Within ML-r2SCAN meta-GGA, AgRhS$_{2}$ (R3m) is found to have an electron band mass of 0.32 m_0.
La2VBiTe2O8 (P-1) was studied in ML-r2SCAN meta-GGA, where its electron band mass equals 2.05 m_0.
MgB$_{4}$O$_{7}$ (magnesium tetraborate) (Pmn2$_{1}$) was studied in ML-r2SCAN meta-GGA, where its electron band mass equals 0.77 m_0.
Within ML-HSE06 hybrid DFT, AlAsCa$_{2}$FeO$_{3}$ (P4/nmm) is found to have an electron band mass of 0.86 m_0.
Within ML-r2SCAN+rVV10, Cl$_{2}$Cu$_{2}$H$_{6}$N$_{4}$Si$_{8}$ (P2$_{1}$/c) is found to have an electron band mass of 1.29 m_0.
FrRbTaBr5O (I4mm) was studied in ML-r2SCAN+rVV10, where its electron band mass equals 1.55 m_0.
Cs2LiAg3PtI4Br6 (C2/m) was studied in ML-r2SCAN+rVV10, where its electron band mass equals 0.87 m_0.
Br$_{8}$CsFe$_{2}$Hg (P-1) was studied in ML-r2SCAN+U+rVV10, where its electron band mass equals 18.7 m_0.
AgCl$_{6}$Np (C2) was studied in ML-r2SCAN+rVV10, where its electron band mass equals 8.6 m_0.
Within ML-r2SCAN+rVV10, CsLaSeS (P63mc) is found to have an electron band mass of 0.62 m_0.
Within ML-r2SCAN+rVV10, Cs$_{6}$S$_{12}$Se$_{4}$Zn$_{3}$Zr$_{4}$ (Fddd) is found to have an electron band mass of 2.21 m_0.
CaCd$_{2}$O$_{12}$PuSr$_{7}$ (C2) was studied in ML-r2SCAN meta-GGA, where its electron band mass equals 16.5 m_0.
Within ML-HSE06 with spin-orbit coupling where it matters, over all directions, Ga$_{2}$InO$_{6}$Rh (P2$_{1}$/m) (carriers: electrons) is found to have an electron band mass of 0.34 m_0.
Within ML-r2SCAN+U, InMo$_{2}$O$_{8}$Sc (P-3m1) is found to have an electron band mass of 1.58 m_0.
Within ML-r2SCAN meta-GGA, Cs3BiF8 (I4/mmm) is found to have an electron band mass of 1.63 m_0.
AlO$_{5}$ScSi (P-1) was studied in ML-r2SCAN+rVV10, where its electron band mass equals 4.4 m_0.